Surrogate-model predictions

At the ML-predicted HSE06 level, Al on La's site next to Ga on O's site in hexagonal La2O3 [P-3m1] shows a binding energy for Al_La(0) + Ga_O(+5) → Al_La–Ga_O(+5) of 1.72 eV.
According to ML-predicted HSE06, a complex of substitutional Ba on the Mg sublattice and substitutional F on the O sublattice in MgO [Fm-3m] has a binding energy of the neutral pair of 0.58 eV.
At the ML-estimated r2SCAN level, the S interstitial with charge +2 in Al2O3 (θ-phase) shows a migration energy of 0.71 eV.
At the ML-predicted HSE06 level, Zn substituting for Hf as a nearest neighbour of La occupying one Zr site in HfZrO4 [Pc] (an ordered alloy) (remark: shallow levels aren't counted) shows a thermodynamic +2/+1 level above the valence band of 0.42 eV.
According to ML-estimated HSE06, Cd on Ga's site next to Sr on Ga's site in wurtzite GaN has an energy lowering upon pairing, Cd_Ga(-1) + Sr_Ga(-1) → Cd_Ga–Sr_Ga(-2) of -0.48 eV.
According to ML-HSE06, Cl on S's site next to Sb on Mo's site in 2H-MoS2 [P63/mmc] has a neutral complex dissociation energy of 1.58 eV.
At the ML-predicted HSE06 level, Ba on Zr's site next to Hf on Zr's site in baddeleyite (ZrO2) (remark: shallow levels aren't counted) shows a (+2/+1) level measured from the valence band maximum of 0.28 eV.
At the ML-predicted HSE06 level, the La_Ti-Zn_Ti complex in rutile TiO2 shows a binding energy (positive if they attract) (La_Ti(0) + Zn_Ti(0) → La_Ti–Zn_Ti(0)) of 0.71 eV.
At the estimated HSE06 level, the Si_O-O_i complex in HfO2 [Pca21] (remark: shallow levels aren't counted) shows a E(0/-2) − E_VBM of 3.65 eV.
According to estimated HSE06, Ta incorporated on the Cu sublattice adjacent to the vanadium interstitial in cuprite (Cu<sub>2</sub>O) has an association energy (Ta<sub>Cu</sub><sup>+2</sup> + vanadium<sub>i</sub><sup>+2</sup> ⇌ (Ta<sub>Cu</sub>–vanadium<sub>i</sub>)<sup>+4</sup>, positive means attraction) of -1.73 eV.
According to estimated HSE06, a single H interstitial immediately neighbouring Ga occupying one C site in 4H-SiC has an energy released by the reaction Ga_C(-1) + H_i(-1) → Ga_C–H_i(-2) of -0.38 eV.
According to ML-HSE06, Be on In's site next to Mo on In's site in bixbyite In2O3 has a fixed-charge binding energy for Be_In(-1) + Mo_In(+3) → Be_In–Mo_In(+2) of 1.49 eV.
At the surrogate HSE06 level, a Cu interstitial paired with a vanadium interstitial in monoclinic Ga₂O₃ (remark: shallow levels aren't counted) shows a charge-state transition level (4+/3+) referenced to the VBM of 1.56 eV.
At the surrogate HSE06 level, the As_Ge-Ba_Ge pair in zinc-blende SiGe [F-43m] (an ordered alloy) (remark: shallow levels aren't counted) shows a +1/0 charge-state transition energy above the VBM of 0.59 eV.
According to ML-r2SCAN, mobile interstitial Ta [+1] in YOF [R-3m] (rhombohedral) has an energy barrier for diffusion (excluding formation) of 1.71 eV.
According to estimated HSE06, a Ge atom occupying an Al site paired with interstitial Mn in wurtzite AlN [P63mc] has a binding energy of the neutral pair of 1.12 eV.
At the surrogate HSE06 level, a nearest-neighbor pair of Lu substituting for Zn and Ag at a Zn site in B4 ZnO shows a binding energy with the Fermi level at the conduction band's bottom of 0.55 eV.
According to ML-estimated HSE06, the Si_C substitutional defect and the Co interstitial on neighbouring sites in diamond has an energy released by the reaction Si_C(0) + Co_i(-1) → Si_C–Co_i(-1) of 0.75 eV.
At the surrogate HSE06 level, Cl on As's site next to In on Ga's site in zinc-blende GaAs [F-43m] shows an association energy for Cl_As(0) + In_Ga(0) → Cl_As–In_Ga(0) of 0.42 eV.
At the estimated r2SCAN level, migration of interstitial C in ZrSiO4 [I41/amd] (zircon-type, charge +4) shows an activation energy for migration of 1.85 eV.
At the surrogate HSE06 level, interstitial F and one Li atom in an interstitial position side by side in silicon (remark: shallow levels aren't counted) shows a transition level above valence band (+2/0) of 0.29 eV.
At the ML-predicted HSE06 level, P on Si's site next to interstitial Fe in beta-Si3N4 [P63/m] shows a complex binding energy for total charge +1 of 0.45 eV.
According to estimated HSE06, a vacancy left by a missing O atom adjacent to As at a site normally held by O in low quartz (SiO2) (remark: shallow levels aren't counted) has a ε(+4/+3) referenced to the valence band edge of 0.04 eV.
According to estimated HSE06, Na on Hf's site next to interstitial Mn in zircon-type HfSiO4 has a fixed-charge binding energy for Na_Hf(-3) + Mn_i(+3) → Na_Hf–Mn_i(0) of 3.9 eV.
At the surrogate r2SCAN level, Co migration by the interstitial mechanism in AlAs [F-43m] (zinc-blende, charge 0) shows a migration barrier of 0.45 eV.